compound & functional & remark & work of separation [J/m²] \\
\hline
cobalt aluminide (110)/ditungsten carbide (101) & ML-r2SCAN+rVV10 & this method failed a lab check & 3.79 \\
Sb(0001) on Mo2C(101) (ζ-Fe2N structure) & ML-r2SCAN+rVV10 & this method failed a lab check & 1.84 \\
CuAu(101)/magnesium carbonate (101̄4) & ML-r2SCAN+rVV10 & this method failed a lab check & 0.48 \\
vanadium(110)/B-terminated hafnium diboride (0001) & ML-r2SCAN+rVV10 & this method failed a lab check & 6.59 \\
thallium(0001)/sodium oxide (111) & ML-r2SCAN+rVV10 & this method failed a lab check & 0.43 \\
palladium(001)/yttrium tantalate (1̄11) & ML-r2SCAN+rVV10 & this method failed a lab check & 1.12 \\
Cr(110) on PtSi(210) (MnP structure) & ML-r2SCAN+rVV10 & this method failed a lab check & 3.50 \\
tin(100)/barium sulfate (001) & ML-r2SCAN+rVV10 & this method failed a lab check & 0.31 \\